A fitted model's guesses for possibly hypothetical materials (not simulated directly).

[ML-r²SCAN with HSE06's shift] glassy InHfON (22.2 at.% In, 19.7 at.% Hf, 29.1 at.% O and 29.1 at.% N) (remark: a learned potential made the glass; this method failed a lab check): predicted Tauc-plot optical bandgap = 2.4 eV
[ML-r²SCAN with HSE06's shift] amorphous Cu42Zr41Hf9Y8 oxide (remark: a learned potential made the glass; this method failed a lab check): predicted Tauc-plot optical bandgap = 4.2 eV
[ML-r²SCAN with HSE06's shift] glassy hafnium strontium scandium oxide (Sr/(Hf+Sr+Sc) = 0.31, Sc/(Hf+Sr+Sc) = 0.15) (remark: a learned potential made the glass; this method failed a lab check): predicted Tauc-plot optical bandgap = 5.5 eV
[ML-r²SCAN with HSE06's shift] amorphous As26Sb7Ge4Se63 (remark: a learned potential made the glass; this method failed a lab check): predicted Tauc-plot optical bandgap = 1.6 eV
[ML-r²SCAN with HSE06's shift] glassy SiAlON (30.7 at.% Si, 10.8 at.% Al, 20.5 at.% O and 38 at.% N) (remark: a learned potential made the glass; this method failed a lab check): predicted Tauc-plot optical bandgap = 4.9 eV
[ML-r²SCAN with HSE06's shift] glassy zinc tungsten silicon oxide (W/(Zn+W+Si) = 0.16, Si/(Zn+W+Si) = 0.13) (remark: a learned potential made the glass; this method failed a lab check): predicted Tauc-plot optical bandgap = 3.8 eV
[ML-r²SCAN with HSE06's shift] amorphous Si41B31Pb28 oxide (remark: a learned potential made the glass; this method failed a lab check): predicted Tauc-plot optical bandgap = 4.6 eV
[ML-r²SCAN with HSE06's shift] amorphous Si54La35B11 oxide (remark: a learned potential made the glass; this method failed a lab check): predicted Tauc-plot optical bandgap = 6.5 eV
[ML-r²SCAN with HSE06's shift] glassy tin indium tungsten oxide (In/(Sn+In+W) = 0.46, W/(Sn+In+W) = 0.08) (remark: a learned potential made the glass; this method failed a lab check): predicted Tauc-plot optical bandgap = 2.7 eV
[ML-r²SCAN with HSE06's shift] glassy SiZrON (32 at.% Si, 4 at.% Zr, 48 at.% O and 16 at.% N) (remark: a learned potential made the glass; this method failed a lab check): predicted Tauc-plot optical bandgap = 4.4 eV
[ML-r²SCAN with HSE06's shift] glassy Te-Ge-Se-As (18 at.% Ge, 15 at.% Se and 13 at.% As, balance Te) (remark: a learned potential made the glass; this method failed a lab check): predicted Tauc-plot optical bandgap = 0.8 eV
[ML-r²SCAN with HSE06's shift] glassy zirconium aluminum oxide (Zr₀.₈₅Al₀.₁₅O₁.₉₂₅) (remark: a learned potential made the glass; this method failed a lab check): predicted Tauc-plot optical bandgap = 5.1 eV
[ML-r²SCAN with HSE06's shift] glassy Se-As-Ge (31 at.% As and 4 at.% Ge, balance Se) (remark: a learned potential made the glass; this method failed a lab check): predicted Tauc-plot optical bandgap = 1.6 eV
[ML-r²SCAN with HSE06's shift] glassy SiCaBZrON (35.5 at.% Si, 3.8 at.% Ca, 1.7 at.% B, 1.3 at.% Zr, 13.3 at.% O and 44.4 at.% N) (remark: a learned potential made the glass; this method failed a lab check): predicted Tauc-plot optical bandgap = 4.0 eV
[ML-r²SCAN with HSE06's shift] glassy Se-Ge-Te-S (24 at.% Ge, 12 at.% Te and 4 at.% S, balance Se) (remark: a learned potential made the glass; this method failed a lab check): predicted Tauc-plot optical bandgap = 1.5 eV
[ML-r²SCAN with HSE06's shift] amorphous Al66Mo28K6 oxide (remark: a learned potential made the glass; this method failed a lab check): predicted Tauc-plot optical bandgap = 4.1 eV
[ML-r²SCAN with HSE06's shift] glassy zirconium tantalum titanium niobium oxide (Ti/(Zr+Ta+Ti+Nb) = 0.2, Ta/(Zr+Ta+Ti+Nb) = 0.19, Nb/(Zr+Ta+Ti+Nb) = 0.09) (remark: a learned potential made the glass; this method failed a lab check): predicted Tauc-plot optical bandgap = 4.4 eV
[ML-r²SCAN with HSE06's shift] glassy indium zinc zirconium oxide (Zn/(In+Zn+Zr) = 0.21, Zr/(In+Zn+Zr) = 0.04) (remark: a learned potential made the glass; this method failed a lab check): predicted Tauc-plot optical bandgap = 2.1 eV
[ML-r²SCAN with HSE06's shift] glassy niobium tantalum zirconium oxide (Ta/(Nb+Ta+Zr) = 0.21, Zr/(Nb+Ta+Zr) = 0.18) (remark: a learned potential made the glass; this method failed a lab check): predicted Tauc-plot optical bandgap = 4.3 eV
[ML-r²SCAN with HSE06's shift] glassy SbTe (atomic ratio Sb:Te = 70:30) (remark: a learned potential made the glass; this method failed a lab check): predicted Tauc-plot optical bandgap = 0.3 eV
[ML-r²SCAN with HSE06's shift] amorphous Y56Nb39Zn5 oxide (remark: a learned potential made the glass; this method failed a lab check): predicted Tauc-plot optical bandgap = 4.5 eV
[ML-r²SCAN with HSE06's shift] glassy SiYON (29.6 at.% Si, 11.5 at.% Y, 24.2 at.% O and 34.8 at.% N) (remark: a learned potential made the glass; this method failed a lab check): predicted Tauc-plot optical bandgap = 4.5 eV
[ML-r²SCAN with HSE06's shift] amorphous Ge19Se51Te30 (remark: a learned potential made the glass; this method failed a lab check): predicted Tauc-plot optical bandgap = 1.1 eV
[ML-r²SCAN with HSE06's shift] glassy calcium germanium oxide (Ge/(Ca+Ge) = 0.48) (remark: a learned potential made the glass; this method failed a lab check): predicted Tauc-plot optical bandgap = 4.6 eV